Surrogate-model predictions

compound; symmetry; case; theory; remark; result
monoclinic HfO2; P21/c; F on O's site next to interstitial C; ML-HSE06 hybrid DFT; -; binding energy (positive if they attract) (between neutral defects) 2.47 eV
wurtzite GaN; P63mc; Mn on Ga's site next to W on Ga's site; ML-estimated HSE06 hybrid DFT; -; binding energy (positive if they attract) (Mn_Ga(-1) + W_Ga(+2) → Mn_Ga–W_Ga(+1)) 1.27 eV
2H-WS2; P63/mmc; Hf on W's site next to Ta on W's site; ML-predicted HSE06 hybrid DFT; shallow levels aren't counted; transition level above valence band (-1/-2) 0.68 eV
ZnO; -; diffusion of interstitial titanium, charge state 0; ML-predicted r2SCAN meta-GGA; -; migration barrier 1.03 eV